Estimates for ideal, clean interfaces

Pm-3n Nb3Te(111) on Fm-3m PbS(111); surrogate r2SCAN+rVV10 (remark: this method failed a lab check: work of separation); interfacial work of separation 2.33 J m⁻²
tetragonal PbTiO3(210)/RbTmS2(10-14) interface; surrogate r2SCAN+rVV10; interfacial work of separation 1.33 J m⁻²